ML-r²SCAN+rVV10 gives non-crystalline 77.4TeO2-15.1TiO2-7.5Y2O3 (mol%) (remark: a learned potential made the glass) a Young's modulus of 52 GPa.

ML-r²SCAN+rVV10 predicts that amorphous Zr35Ta33Ge32 oxide (remark: a learned potential made the glass) has a Young's modulus of 91 GPa.

ML-r²SCAN+rVV10 predicts that non-crystalline W19Ge81 (remark: a learned potential made the glass) has a Young's modulus of 86 GPa.

ML-r²SCAN+rVV10 predicts that amorphous N30Ga19Te38Se13 (remark: a learned potential made the glass) has a Young's modulus of 31 GPa.

ML-r²SCAN+rVV10 gives non-crystalline 50.3SiO2-14.7Al2O3-27TiO2-8Li2O (mol%) (remark: a learned potential made the glass) a Young's modulus of 82 GPa.

ML-r²SCAN+rVV10 predicts that non-crystalline 62.1SnO2-20Ga2O3-9.7In2O3-8.3Al2O3 (mol%) (remark: a learned potential made the glass) has a Young's modulus of 129 GPa.

ML-r²SCAN+rVV10 predicts that amorphous Ge18Sb6Se64Te12 (remark: a learned potential made the glass) has a Young's modulus of 15 GPa.

ML-r²SCAN+rVV10 gives non-crystalline 36.4Ta2O5-45SiO2-18.6Nb2O5 (mol%) (remark: a learned potential made the glass) a Young's modulus of 74 GPa.

ML-r²SCAN+rVV10 gives non-crystalline 71.4SiO2-9.9Al2O3-18.7ZrO2 (mol%) (remark: a learned potential made the glass) a Young's modulus of 75 GPa.

ML-r²SCAN+rVV10 predicts that amorphous Ti42Hf32Ta26 oxide (remark: a learned potential made the glass) has a Young's modulus of 119 GPa.

ML-r²SCAN+rVV10 gives non-crystalline 54GeO2-46PbO (mol%) (remark: a learned potential made the glass) a Young's modulus of 39 GPa.

ML-r²SCAN+rVV10 gives non-crystalline 34.5In2O3-48.9SnO2-9.4Bi2O3-7.2HfO2 (mol%) (remark: a learned potential made the glass) a Young's modulus of 104 GPa.

ML-r²SCAN+rVV10 predicts that non-crystalline C97B3 (3.021 g/cm3) (remark: a learned potential made the glass) has a Young's modulus of 655 GPa.

ML-r²SCAN+rVV10 predicts that non-crystalline 81.1HfO2-11.1Al2O3-7.8ZrO2 (mol%) (remark: a learned potential made the glass) has a Young's modulus of 153 GPa.

ML-r²SCAN+rVV10 gives amorphous Si38Ge17Se29S16 (remark: a learned potential made the glass) a Young's modulus of 39 GPa.

ML-r²SCAN+rVV10 predicts that non-crystalline 64SiO2-36TiO2 (mol%) (remark: a learned potential made the glass) has a Young's modulus of 65 GPa.

ML-r²SCAN+rVV10 predicts that amorphous Si₃₄.₂Sr₇O₂₅.₃N₃₃.₅ (remark: a learned potential made the glass) has a Young's modulus of 133 GPa.

ML-r²SCAN+rVV10 gives amorphous Si51Ta26Sn23 oxide (remark: a learned potential made the glass) a Young's modulus of 74 GPa.

ML-r²SCAN+rVV10 predicts that non-crystalline Hf0.53Sr0.4Ge0.07O0.751N0.566 (remark: a learned potential made the glass) has a Young's modulus of 92 GPa.

ML-r²SCAN+rVV10 gives non-crystalline 72Ta2O5-18Y2O3-10Al2O3 (mol%) (remark: a learned potential made the glass) a Young's modulus of 97 GPa.

ML-r²SCAN+rVV10 gives non-crystalline Sb11Sn5Se84 (remark: a learned potential made the glass) a Young's modulus of 15 GPa.

ML-r²SCAN+rVV10 gives amorphous Ge52Sb35Ga13 oxide (remark: a learned potential made the glass) a Young's modulus of 59 GPa.

ML-r²SCAN+rVV10 predicts that non-crystalline C25N75 (1.972 g/cm3) (remark: a learned potential made the glass) has a Young's modulus of 69 GPa.

ML-r²SCAN+rVV10 gives amorphous Zr44Mo29Ge16Nb11 oxide (remark: a learned potential made the glass) a Young's modulus of 78 GPa.

ML-r2SCAN meta-GGA gives a-Fe48B33Co12Ta7 (remark: a learned potential made the glass; the modulus is about 15% above a fully relaxed glass's) a Young's modulus of 210 GPa.

ML-r²SCAN+rVV10 gives amorphous Si56Sr32B12 oxynitride with 45% N (remark: a learned potential made the glass) a Young's modulus of 85 GPa.

ML-r²SCAN+rVV10 gives non-crystalline Si66C18H6O10 (2.462 g/cm3) (remark: a learned potential made the glass) a Young's modulus of 141 GPa.

ML-r²SCAN+rVV10 gives amorphous Ni60Sr25Al15 oxide (remark: a learned potential made the glass) a Young's modulus of 76 GPa.

ML-r²SCAN+rVV10 gives amorphous K77Al23 oxide (remark: a learned potential made the glass) a Young's modulus of 34 GPa.

ML-r²SCAN+rVV10 gives non-crystalline Si26Ge15Se59 (remark: a learned potential made the glass) a Young's modulus of 19 GPa.

ML-r²SCAN+rVV10 predicts that amorphous Al56Mg34Sr10 oxide (remark: a learned potential made the glass) has a Young's modulus of 118 GPa.

ML-r²SCAN+rVV10 predicts that non-crystalline As43Ge13Se44 (remark: a learned potential made the glass) has a Young's modulus of 19 GPa.